compound; symmetry; system; theory; surface energy σ [J/m²]
LiTi4NiO8; Cmmm; (131) surface; ML-r2SCAN+U; 1.12
Bi2 Sr1 Te1; P4/mmm, No. 123; (310) surface plane; ML-r2SCAN+rVV10; 0.45
Ga1 N2 Zr1; R-3m, No. 166; (11-20) surface plane; ML-r2SCAN; 0.83
Ca4Au3Ga; Pmm2; (111) surface; ML-r2SCAN; 0.70
Er5 Si4; P21/c, No. 14; (100) surface plane; ML-PBEsol; 1.18
Na2BiSbSe4; C2/c; (10-1) surface; ML-r2SCAN; 0.24
P2 Sr2 Zn1; Pmmn, No. 59; (001) surface plane; ML-r2SCAN+rVV10; 0.65
O3 Pd1 Y1; I212121, No. 24; (001) surface plane; ML-r2SCAN; 1.30
Au5 Cs6 I1; C2/m, No. 12; (001) surface plane; ML-r2SCAN+D4; 0.21
Ag2 S1 Si1 Te3 Zn1; Cm, No. 8; (010) surface plane; ML-r2SCAN; 0.35
Ge2 Ru2 Y1; I4/mmm, No. 139; (101) surface plane; ML-PBEsol; 2.05
O6 Si1 Te2; P21/c, No. 14; (10-4) surface plane; ML-r2SCAN+rVV10; 0.80
C28H34; P-1, No. 2; (1-10) surface plane; ML-r2SCAN+rVV10; 0.09
Ca2Mn5Co12; R-3m; (21-31) surface; ML-r2SCAN; 1.80
Al1 Ge3 Sr2 Zn4; P-4m2, No. 115; (001) surface plane; ML-r2SCAN; 0.95
OsPdSb6; Pn-3; (111) surface; ML-r2SCAN+rVV10; 1.13